La<sub>5</sub>Rh<sub>2</sub>O<sub>12</sub> (C2/m, no. 12), neutral vacancy on the oxygen sublattice (VO), O-rich by ML-DFT-r2SCAN -> formation enthalpy 2.10 eV
LiNbAl<sub>6</sub> (Cmme, no. 67), (221) surface by ML-DFT-r2SCAN -> energy of adsorption of HCOO (r²SCAN meta-GGA) -2.91 eV
LaMoSn<sub>2</sub> (Cmcm, no. 63), (011) surface by ML-DFT-r2SCAN -> E<sub>vac</sub> − E<sub>F</sub> 3.56 eV
K2Mg2Se2S (C2/m), (91-1) surface, from the bulk band edges by ML-DFT-HSE06 -> ionization potential (IP) 5.07 eV
BiSc<sub>x</sub>In<sub>1−x</sub>O<sub>3</sub> (x = 0.5)/KTa<sub>x</sub>Sb<sub>1−x</sub>O<sub>3</sub> (x = 0.5) heterojunction, coherently strained to (001)-oriented PrScO<sub>3</sub> by an ML model of a dielectric-dependent hybrid+SOC (remark: this method failed a lab check) -> VBO (first layer relative to the second layer) 1.06 eV
single-layer SnO supported on As(0001) by ML-r2SCAN+rVV10 with HSE06 band edges (remark: this method failed a lab check) -> barrier height Φ<sub>Bn</sub> 2.04 eV
Fm-3m TaC(100) on R-3m MgAl2Se4(0001) by ML-r2SCAN+rVV10 (remark: this method failed a lab check) -> W<sub>sep</sub> 0.45 J m-2
ZnGaAlTeSe<sub>3</sub> (P1, no. 1), at 300 K by ML-r2SCAN+rVV10 -> lattice thermal conductivity κ<sub>pure</sub> of isotopically pure material 8.1 W/mK
PtSi(100) (Pnma)/CdS(100) (F-43m) interface, coincidence cell 2 by ML-r2SCAN+rVV10 with HSE06 band edges (remark: this method failed a lab check) -> barrier height Φ<sub>Bn</sub> 0.46 eV
ZrGe2 on AlN(0001) by ML-DFT-r2SCAN -> specific interface energy γ<sub>i</sub> 1.76 J m-2
Ba<sub>3</sub>B<sub>2</sub>N<sub>4</sub> (Pnnm, no. 58), barium-site potassium (KBa), in the growth that favours it most by ML-r2SCAN with HSE06 band edges (remark: further charges may be stable) -> formation energy ΔE<sub>f</sub> with the Fermi level at the center of the bandgap 0.96 eV
(HfO<sub>2</sub>)<sub>0.637</sub>(TiO<sub>2</sub>)<sub>0.264</sub>(Sc<sub>2</sub>O<sub>3</sub>)<sub>0.099</sub> glass by ML-r2SCAN with HSE06's shift (remark: a learned potential made the glass; this method failed a lab check) -> estimated optical band gap E<sub>g</sub> from the Tauc plot 4.36 eV
MgZnSe<sub>2</sub> (P-4m2, no. 115), diffusion of interstitial selenium, path: the easiest by ML-HSE06 on a learned potential's paths -> diffusion barrier 0.40 eV
Pt<sub>3</sub>Sn on a ZnTe(110) substrate by ML-r2SCAN with HSE06 band edges (remark: this method failed a lab check) -> barrier height Φ<sub>Bn</sub> 1.18 eV
(SiO<sub>2</sub>)<sub>0.561</sub>(Ga<sub>2</sub>O<sub>3</sub>)<sub>0.223</sub>(Al<sub>2</sub>O<sub>3</sub>)<sub>0.216</sub> glass by ML-r2SCAN+rVV10 (remark: a learned potential made the glass) -> gravimetric density 3.24 g cm⁻³
MoB<sub>2</sub>(10−14) with a Nb(110) overlayer by ML-r2SCAN+rVV10 (remark: this method failed a lab check) -> W<sub>sep</sub> 4.60 J m-2
Mg<sub>2</sub>Pd<sub>4</sub>Al (F-43m, no. 216) by ML-DFT-r2SCAN -> formation enthalpy -0.67 eV atom⁻¹
La2Te2S (Cmcm), at 300 K by ML-DFT-r2SCAN -> lattice thermal conductivity κ<sub>pure</sub> of isotopically pure material 1.81 W/mK
HBiF<sub>6</sub> (R-3, no. 148), (10-14) surface, from the bulk band edges by ML-DFT-HSE06 -> ionization potential (IP) 11.68 eV
Al<sub>x</sub>Ga<sub>1−x</sub>P (x = 0.8125)/GaP heterojunction, coherently strained to (110)-oriented ZnS<sub>0.8125</sub>Se<sub>0.1875</sub> by ML-HSE06+SOC (remark: this method failed a lab check) -> VBO (first layer relative to the second layer) -0.49 eV
KVO<sub>3</sub>·H<sub>2</sub>O (Pna2<sub>1</sub>, no. 33) by ML-r2SCAN+rVV10 -> conduction-band effective mass 9.5 m_0
Lu2PoSe2 (Immm) by ML-r2SCAN+rVV10 -> hole effective mass m<sub>h</sub>* 0.37 m_0
(In<sub>2</sub>O<sub>3</sub>)<sub>0.307</sub>(WO<sub>3</sub>)<sub>0.379</sub>(ZnO)<sub>0.314</sub> glass by ML-r2SCAN+rVV10 (remark: a learned potential made the glass) -> formation energy relative to the pure elements -1.94 eV atom⁻¹
MnSe2 (Pnnm), (010) surface by ML-r2SCAN+rVV10 -> E<sub>vac</sub> − E<sub>F</sub> 5.36 eV
Cd<sub>x</sub>Mg<sub>1−x</sub>S (x = 0.25)/InP heterojunction, coherently strained to (001)-oriented InP by ML-HSE06+SOC (remark: this method failed a lab check) -> CBO (second layer relative to the first layer) -0.58 eV
ScSb<sub>3</sub>(TaO<sub>4</sub>)<sub>6</sub> (P1, no. 1) by ML-DFT-HSE06 -> electronic contribution to the dielectric constant 4.24
Mg5Fe3H20 (Cm) by ML-DFT-r2SCAN -> estimated bandgap 1.97 eV
amorphous Al<sub>2</sub>O<sub>3</sub>–AgCu interface by ML-DFT-r2SCAN (remark: a learned potential made the glass) -> rigid work of separation 0.68 J m-2
ZnSeO<sub>4</sub> (I-4, no. 82) by ML-DFT-HSE06 -> estimated bandgap 5.44 eV
WMoSe<sub>4</sub> (P-6m2, no. 187), vacancy on the selenium sublattice (VSe) by ML-DD-RSH-CAM (remark: further charges may be stable) -> acceptor ionization energy (-/0) 0.89 eV
MoRePt<sub>7</sub> (Fmm2, no. 42), (010) surface by ML-DFT-r2SCAN -> E<sub>vac</sub> − E<sub>F</sub> 5.41 eV
LiVMoO6 (R3) by ML-DFT-HSE06 -> electronic contribution to the dielectric constant 4.85